Estimated by a model fitted to DFT

crystal  functional  work of separation [J m⁻²]
1T-PtTe2 (0001) with an orthorhombic YGe (001) overlayer  ML-estimated r2SCAN+rVV10  0.96